Neural-network predictions for known or invented materials (not first-principles results).

According to ML-r2SCAN+rVV10 with HSE06 band edges, C2/c NdNbO4(22-1) on Fm-3m K2S(110) (remark: 4f levels left out) has a valence band offset of NdNbO4 with respect to K2S of -1.72 eV.
According to ML-r2SCAN+rVV10 with HSE06 band edges, tetragonal AgYTe2(100) on top of β-PbF2(111) has a valence band offset of AgYTe2 with respect to PbF2 of 3.17 eV.
According to ML-r2SCAN+rVV10 with HSE06 band edges, I4/mmm PbF4(001) on P-43m Cu3NbSe4(100) has a valence band offset of PbF4 with respect to Cu3NbSe4 of -3.30 eV.
At the ML-r2SCAN+rVV10 with HSE06 band edges level, P-3m1 CaO2H2(0001) on Amm2 BaTiO3(100) shows a valence band offset of CaO2H2 with respect to BaTiO3 of -0.63 eV.
According to ML-r2SCAN+rVV10 with HSE06 band edges, monoclinic YNbO4(22-1) on top of cubic Si(110), lattice match 4 has a valence band offset of YNbO4 with respect to Si of -3.92 eV.
According to ML-r2SCAN+rVV10 with HSE06 band edges, trigonal CaI2(0001) on top of Cs3As(0001) (P63/mmc) has a valence band offset of CaI2 with respect to Cs3As of -3.75 eV.
At the ML-r2SCAN+rVV10 with HSE06 band edges level, triclinic HfZrO4(001) [baddeleyite (001)] on top of antiperovskite K3OI(100) shows a valence band offset of HfZrO4 with respect to K3OI of -1.52 eV.
According to ML-r2SCAN+rVV10 with HSE06 band edges, orthorhombic LaYO3(100) on top of orthorhombic Sr3P4(010) has a valence band offset of LaYO3 with respect to Sr3P4 of -2.90 eV.